ML-r2SCAN with HSE06 band edges predicts that interstitial S in ZnSc2S4 (Ccc2) (in the growth that favours it most) (remark: further charges may be stable) has a formation energy (E_F = E_g/2) of 1.43 eV.